Compound & Space group & Case & Theory & Surface energy γ [J m-2] \\
\hline
AlFe$_{3}$Hf$_{2}$ (0001) surface & P6$_{3}$/mmc, No. 194 & - & ML-r²SCAN & 2.48 \\
Ca$_{7}$Sr$_{5}$ (100) surface & Pmm2, No. 25 & - & ML-r²SCAN & 0.42 \\
Ga$_{2}$ZnPdLa (100) surface & I$\bar{4}$m2, No. 119 & - & ML-r²SCAN & 1.18 \\
Pt$_{2}$Pd$_{6}$V (101) surface & Fmmm, No. 69 & - & ML-r²SCAN & 1.84 \\
dilead trioxide (Pb$_{2}$O$_{3}$) & C2/c, No. 15 & (11$\bar{1}$)-oriented surface & ML-r²SCAN & 0.49 \\
Ni$_{2}$SrSi (001) surface & Pmmn, No. 59 & - & ML-r²SCAN+rVV10 & 0.87 \\
Nb$_{2}$Ta$_{2}$AgNa$_{3}$O$_{12}$ (111) surface & Pn$\bar{3}$, No. 201 & - & ML-r²SCAN & 1.19 \\
V5Fe3 & P4/mmm & (103) surface & ML-GGA-PBEsol & 3.13 \\